Formula  Method  Remark  Work of interfacial separation per unit area [J/m²]
Ti (0001) coating on Na$_2$O (111)  ML-r2SCAN+rVV10  this method failed a lab check  0.7
W (110) coating on CuAlO$_2$ (01$\bar{1}$2)  ML-r2SCAN+rVV10  this method failed a lab check  2.0
Ir (001) coating on Sr$_2$TiO$_4$ (001)  ML-r2SCAN+rVV10  this method failed a lab check  1.5
Pd (111) coating on Ta$_2$C (0001)  ML-r2SCAN+rVV10  this method failed a lab check  5.6
Mo (110) coating on 4H-type SiC (11$\bar{2}$0)  ML-r2SCAN+rVV10  this method failed a lab check  3.9
Ru (0001) coating on CoSi$_2$ (111)  ML-r2SCAN+rVV10  this method failed a lab check  4.5
Al$_3$Sc (111) coating on La$_2$SiO$_5$ (100)  ML-r2SCAN+rVV10  this method failed a lab check  1.0
Ni (001) coating on TaN-terminated Ta$_2$N (11$\bar{2}$1)  ML-r2SCAN+rVV10  this method failed a lab check  4.6
Cu (111) coating on Sn-terminated CaSnO$_3$ (010)  ML-r2SCAN+rVV10  this method failed a lab check  1.6
CuPd (110) coating on TiSi-terminated Ti$_5$Si$_3$ (0001)  ML-r2SCAN+rVV10  this method failed a lab check  3.9
Nb(110) on Pt2Si(112) (ThH2 structure)  ML-r2SCAN+rVV10  this method failed a lab check  4.2
TiN (001) coating on BaF$_2$ (110)  ML-r2SCAN+rVV10  this method failed a lab check  0.6